Machine-learned estimates follow: all values approximate what the named method would give, and none is a calculation or measurement. Some random noise has been added.

For a system consisting of a single C atom replacing Al and the Sb-on-As substitution on neighbouring sites in zinc-blende AlAs, the surrogate HSE06 binding energy (cost of moving the two defects far apart, all species neutral) is 1.1 eV.
Evaluating the work of separation for the Ba(110)-on-Zr-ended aluminium diboride-type ZrB2(0001) interface carrying 11.5 atoms/nm² of B (remark: this method has passed no lab check, and failed one on pairs that react) with surrogate r2SCAN+rVV10 gives 2.48 J/m2.
In surrogate r2SCAN, the segregation energy (negative when the best interface site is more stable than a site inside the semiconductor) associated with B occupying one Si site sitting between the ScAl3 (Cu3Au type) film and the Si(110) surface (remark: an idealized interface) is -0.79 eV.
Note that the surrogate r2SCAN bulk-to-interface transfer energy (dopant energy at the best interface site minus that in the semiconductor) for B at a site normally held by Ge at the Ge(111) face beneath a layer of Nb3Au2 (relaxed from COD 1510447) (remark: an idealized interface) is -0.4 eV.
Here the pair binding energy for an empty Te lattice site in ZnTe (F-43m) after capturing an extra C atom between lattice sites (remark: all defects neutral) is given by surrogate HSE06 as about 4.0 eV.
The short answer is that the surrogate HSE06 pair binding energy (energy of the isolated neutral defects minus that of the neutral pair) for an extra Hf atom between lattice sites in the first coordination shell of substitutional Mg on the Ti site in anatase TiO2 is about 5.1 eV.
